Estimates from a network trained on simulations for materials that may not exist

Task: estimate the ML-r2SCAN+rVV10 with HSE06 band edges result for Pd(111) on Al2O3(01−12) (corundum structure).
Answer: barrier height Φ$_{Bn}$ 4.7 eV

Q: What does ML-r2SCAN+rVV10 with HSE06 band edges give for the NiAl(110)/Y$_2$O$_3$(110) interface?
A: The barrier height Φ$_{Bn}$ is 2.1 eV.

Q: What does ML-r2SCAN+rVV10 with HSE06 band edges give for the Ag(001)/CeO$_2$(110) interface?
A: The barrier height Φ$_{Bn}$ is 1.0 eV.

Task: estimate the ML-r2SCAN+rVV10 with HSE06 band edges result for the Mg(0001)/AlF$_3$(11−20) interface.
Answer: barrier height Φ$_{Bn}$ 1.8 eV